{"formula": "GeAs2O4", "sg": "P21/c", "xc": "ML-HSE06 hybrid DFT", "estimated bandgap energy [eV]": 4.1}
{"formula": "Gd2GaSbO7", "sg": "Imma", "xc": "ML-HSE06 hybrid DFT", "estimated bandgap energy [eV]": 4.2}
{"formula": "cadmium nickel oxide (Cd2Ni3O8)", "sg": "P63mc", "xc": "ML-HSE06 hybrid DFT", "estimated bandgap energy [eV]": 1.9}
{"formula": "Cs2SnTe2S", "sg": "C2/m", "xc": "ML-DD-r2SCANH with spin-orbit coupling", "estimated bandgap energy [eV]": 3.1}